NaBr(100)/NbRu(101) junction
functional: ML-r2SCAN+rVV10
remark: this method failed a lab check
ideal work of separation: 0.8 J/m^2

CoCuO27RbV4W5 (P-1)
functional: ML-r2SCAN+U
effective hole mass: 12 m₀

ZnCN2 (R-3m)
functional: ML-r2SCAN
remark: without LO-TO splitting
maximum zone-center phonon frequency (no LO-TO splitting): 2030 cm^-1

SnNbSbO6 (P42nm)
functional: ML-r2SCAN+U
E_f: -2.1 eV atom⁻¹